TlPbCuAs2F5 (P-1, triclinic), (11-1)-oriented surface by ML-r2SCAN -> ionization energy 5.37 eV
fcc Th(111) covered by hexagonal Mg(10-11) by ML-r2SCAN+rVV10 (remark: this method failed a lab check) -> work of separation 1.78 J/m²
Sn in the Ti matrix (T = 600 K) by ML-r2SCAN -> free energy of segregation to grain boundaries -0.23 eV
Na2VPH4O4 (C2, monoclinic) by ML-r2SCAN+rVV10 -> formation energy -1.50 eV per atom